These calculated values have been blurred a little, so none is exact.

For a system consisting of C_Si at the a-Ti<sub>0.50</sub>(Si,Ge)0.50/Si<sub>0.5</sub>Ge<sub>0.5</sub> contact (sample 17, plane 2, site 1, neighbours: 2 Ge, 2 Si), the approximate HSE06 + SOC electron Schottky barrier shift Δφ<sub>Bn</sub> is -0.08 eV.
Our approximate r2SCAN+rVV10 with HSE06 band edges estimate of the conduction band offset E<sub>c</sub>(Mo<sub>0.25</sub>W<sub>0.75</sub>Te<sub>2</sub>) − E<sub>c</sub>(BiOBr) for a vertical W<sub>0.75</sub>Mo<sub>0.25</sub>Te<sub>2</sub>/BiOBr heterostructure of monolayers (remark: unreliable, as it has next to no gap) is 1.4 eV.
Property: conduction band offset E<sub>c</sub>(SrFI) − E<sub>c</sub>(PtS<sub>2</sub>); system: SrFI on PtS2; approximate r2SCAN+rVV10 with HSE06 band edges value: about 2.45 eV.
Evaluating the diffusional activation energy for Zr migration by the vacancy mechanism in Ta (Im-3m, bcc, on Ta's site, paired with a vacancy of Ta) with approximate DFT-r2SCAN gives about 3.1 eV.
